Estimates, from a fitted model

For each compound: ML-estimated band gap [eV]; ML-estimated modulus of rigidity [GPa]; ML-estimated Debye temperature [K]; ML-estimated relative permittivity
TiTaK6S8 (P-4m2, tetragonal) 2.18 10.8 220 9
Lu2SrSe4 2.32 29.4 220 14
YCr0.4Fe0.6O3 1.83 85 530 22
SnKAsS4 2.11 10.4 190 14
Sn0.95Bi0.05O2 3.83 97 530 14
Ba3GaN2.7O0.3 1.25 27.0 240 22
Na2S4SnZn 2.59 10.5 230 8
SrRbPS4 3.89 12.0 220 9
V2Li2BaO7 2.99 25.6 360 10
cobaltic sulfide (Co2S3) 0.52 60 450 14
Rh4Zn8Yb16Ba17O57 2.93 51 340 20
BiRuV 0.33 41.7 240 43
Rb0.12K2.88SmAs2S8 2.25 9.7 200 10
AlGdH6 3.23 45.3 500 18
Se4SnSrZn 2.13 17.6 200 11
Nb2SbSe10 1.16 12.3 170 14